# Neural-network predictions (not first-principles results)

ML-HSE06 run on BaZn3O4(1 2 0) in Ama2, from the bulk band edges finished: IP = 5.67 eV
ML-HSE06 run on CaMg(SO4)2(11-20) in P3, from the bulk band edges finished: IP = 9.23 eV
ML-r²SCAN+rVV10 run on Be7ZnTe8(1 0 0) in F-43m, from the bulk band edges finished: IP = 5.19 eV
ML-HSE06 run on S5O4(0 0 1) in Cmce, from the bulk band edges finished: IP = 6.81 eV